{"formula": "Ca2RhPt3Sb4", "sg": "P-4m2", "xc": "ML-r²SCAN", "formation energy [eV per atom]": -0.76}